Machine-learning estimates, not calculations

Cmcm ScGe2(010) on P63/mmc PtSb(10-10) by ML-predicted r2SCAN+rVV10 -> W_sep 1.7 J/m²
ScSb (100) (Fm-3m)/ErSb (100) (Fm-3m) interface by ML-predicted r2SCAN+rVV10 -> W_sep 1.5 J/m²
Sb (0001) on a C-terminated Ti3AlC (001) substrate by ML-predicted r2SCAN+rVV10 (remark: this method has passed no lab check, and failed one on pairs that react) -> W_sep 1.2 J/m²
P-6m2 MoP(10-11) on Pm-3m RbCaF3(110) by ML-predicted r2SCAN+rVV10 (remark: this method failed a lab check: work of separation) -> W_sep 0.9 J/m²
CuBr (110) (F-43m)/ThOTe (001) (P4/nmm) interface by ML-predicted r2SCAN+rVV10 -> W_sep 0.2 J/m²
Mo (100) (Im-3m)/C (0001) (P63/mmc) interface by ML-predicted r2SCAN+rVV10 -> W_sep 1.7 J/m²
Ru (10-11) (P63/mmc)/GeS (100) (Pnma) interface by ML-predicted r2SCAN+rVV10 (remark: this method failed a lab check: work of separation) -> W_sep 2.6 J/m²
Fe (110) on a TiC (001) substrate by ML-predicted r2SCAN+rVV10 (remark: this method has passed no lab check, and failed one on pairs that react) -> W_sep 3.6 J/m²